Q: What does ML-r2SCAN meta-GGA give for Sr2SeNaTe2 (space group Pmmm)?
A: The bulk modulus is 30.4 GPa.

Q: What does ML-r2SCAN meta-GGA give for NaCdSc2(PO4)3 (space group C2/c)?
A: The bulk modulus is 104 GPa.

Task: estimate the ML-r2SCAN+U result for K4In6O5 (space group P63/m).
Answer: bulk modulus 26.9 GPa

Task: estimate the ML-r2SCAN meta-GGA result for Ra2SrHf2O7 (space group I4/mmm).
Answer: bulk modulus 130 GPa

Task: estimate the ML-r2SCAN meta-GGA result for AlCu2Tc2H3O12 (space group P-4).
Answer: bulk modulus 38.8 GPa

Q: What does ML-r2SCAN+rVV10 give for SrBe(PO4)F (space group P-1)?
A: The bulk modulus is 88 GPa.

Q: What does ML-r2SCAN meta-GGA give for Ti8GeSi7 (space group Pm)?
A: The bulk modulus is 152 GPa.

Task: estimate the ML-r2SCAN meta-GGA result for AcMg2 (space group Imma).
Answer: bulk modulus 31.5 GPa

Task: estimate the ML-r2SCAN meta-GGA result for In2Si (space group Fm-3m).
Answer: bulk modulus 52 GPa

Task: estimate the ML-r2SCAN+U result for CuRu2O6 (space group Immm).
Answer: bulk modulus 211 GPa

Task: estimate the ML-r2SCAN+U result for Mg3Cu5Ni4O12 (space group P1).
Answer: bulk modulus 168 GPa

Task: estimate the ML-r2SCAN meta-GGA result for Sr2Ca3ErAg6 (space group Amm2).
Answer: bulk modulus 38.8 GPa

Q: What does ML-r2SCAN+rVV10 give for MgBe2SeS2 (space group R3)?
A: The bulk modulus is 77 GPa.

Q: What does ML-r2SCAN+rVV10 give for SrBe2Si2O7 (space group Pmn21)?
A: The bulk modulus is 107 GPa.

Q: What does ML-r2SCAN meta-GGA give for MnNi5In (space group R-3m)?
A: The bulk modulus is 164 GPa.

Q: What does ML-r2SCAN+U give for BiMn2O2(PO4) (space group Pnma)?
A: The bulk modulus is 89 GPa.

Task: estimate the ML-r2SCAN+rVV10 result for SrPt3Ge (space group P4/nmm).
Answer: bulk modulus 142 GPa

Task: estimate the ML-r2SCAN meta-GGA result for ZrScCo5Hg4Pd5 (space group Pn-3m).
Answer: bulk modulus 133 GPa

Q: What does ML-r2SCAN meta-GGA give for La3MgZn2 (space group P4/mmm)?
A: The bulk modulus is 41.6 GPa.

Task: estimate the ML-r2SCAN meta-GGA result for PbYIO6 (space group P-31c).
Answer: bulk modulus 93 GPa

Q: What does ML-r2SCAN meta-GGA give for Ce4PdGa12 (space group Im-3m)?
A: The bulk modulus is 80 GPa.

Q: What does ML-r2SCAN+U give for Cu2NiF6 (space group C2/m)?
A: The bulk modulus is 82 GPa.

Task: estimate the ML-r2SCAN meta-GGA result for Na2Ca3GeSb6Pt6S21 (space group P-1).
Answer: bulk modulus 34.7 GPa

Q: What does ML-r2SCAN+rVV10 give for Rb2LiMg2F7 (space group I4/mmm)?
A: The bulk modulus is 63 GPa.